Machine-learning estimates, not calculations

Formula & Symmetry & Case & Method & Remark & Result \\
\hline
α-aluminum oxide & R$\bar{3}$c & pair made of a Cu interstitial and Fe incorporated on the Al sublattice & surrogate HSE & shallow levels aren't counted & E$_{c}$ − ε(+3/+2) 7.54 eV \\
monoclinic HfO2 & P21/c & Ag on Hf's site next to P on O's site & surrogate HSE & shallow levels aren't counted & E$_{c}$ − ε(+6/+4) 4.97 eV \\
c-silicon & - & pair made of a Cu interstitial and substitutional Au & ML-estimated HSE & shallow levels aren't counted & E$_{c}$ − ε(0/-1) 0.4 eV \\
beta-silicon nitride & P6$_{3}$/m & pair made of a vacancy on the N sublattice and Sn incorporated on the Si sublattice & surrogate HSE & shallow levels aren't counted & E$_{c}$ − ε(+1/0) 3.22 eV \\